Estimated by a model fitted to DFT

ML-predicted r2SCAN gives migration of the Fe interstitial in 4H-silicon carbide (P6_3mc) (q = +1) a migration barrier of 2.35 eV.

estimated HSE06 gives a Si–I defect pair (Si_Hf–I_O) in m-hafnium oxide (remark: shallow levels aren't counted) a transition level (+/-) above Ev of 4.82 eV.

surrogate HSE06 predicts that a F–Ge defect pair (F_i–Ge_Al) in corundum (alumina) has a binding energy for neutral pair from neutral constituents (energy released on pairing) of 4.66 eV.